Estimates, from a fitted model

For each compound: ML-estimated index of refraction; ML-estimated formation enthalpy per atom [eV atom⁻¹]; ML-estimated average volume per atom [Å³]; ML-estimated melting point [kelvin]; ML-estimated heat conductivity [W/(m K)]
Ca3Al1.9Fe0.1Ge3O12, 1.80 -2.87 11.0 1900 5.8
SrSb₂H₂I₁₄, 2.66 -0.41 40 450 0.44
CrCuTeO₆, 2.43 -1.37 10.5 1300 5.0
FeAs₂O₄ (P4₂/mbc, no. 135), 1.97 -1.42 14.3 950 2.6
PrClSe (P4/nmm), 2.59 -2.41 25 1600 1.5
K₀.₉₆Cs₀.₀₄F (Fm3̄m, no. 225), 1.36 -2.95 19.6 1100 4.1
TiCuAs₂Se₆, 3.58 -0.49 23 840 1.2
(NH4)2MnF6, 1.41 -1.51 8.5 470 1.9
CuGa₀.₉Cr₀.₁S₂, 2.73 -0.73 18.8 1400 3.8
KNiH₂C₃O₇, 1.59 -1.40 11.5 780 2.3
Fe0.7Mg0.19Ni0.01Mn0.1O2H2, 1.73 -1.38 8.3 880 3.0
Cs₂Mn₂(MoO₄)₃, 1.79 -2.12 18.8 1200 1.7
CsEu₄Ru₄BrO₁₇, 2.61 -2.13 14.5 1500 2.4
CdKPO₄, 1.64 -2.32 14.2 1300 2.1
KSc(CO₃)₂, 1.65 -2.35 12.5 1300 3.5
(ClH₄)₂Sn₂(SO₄)₃, 1.63 -1.24 12.4 570 1.5
RbZn0.96Co0.04F3, 1.49 -2.84 14.2 1100 3.7
Cs₃CdI₂Cl₃, 1.71 -1.84 40 790 0.42
K₂CaS₂O₁₄H₁₂, 1.46 -1.53 11.0 620 1.0
InAsS₄, 2.36 -0.35 25 900 2.1
Ba₆CaAl₃Ag₂F₂₅, 1.47 -3.77 15.0 1100 1.0
Fe0.42Zn0.63Mn0.01Ge0.96H6O6, 1.64 -1.31 8.8 710 1.8
MgGaCrO₄, 1.95 -2.61 10.3 2300 6.8
CaSi₃PbO₈, 1.78 -2.92 13.0 1500 1.8
LiIn4Br13, 1.91 -1.12 31 600 0.61
ScBS₃, 2.53 -1.33 19.0 1300 5.4
SrGeH12P2O11F2, 1.51 -1.65 10.0 640 1.1
AgIr2O4N2H8F, 1.98 -0.67 9.1 680 1.6
NaAsH2S4, 2.03 -0.41 20 530 1.5
Y₃AsS₃, 2.81 -2.18 24 2100 2.6
CaC₂Se₂(OF)₆, 1.49 -1.77 15.2 440 1.2
La₂Ga₂CuO₇, 2.06 -2.69 13.0 1900 3.2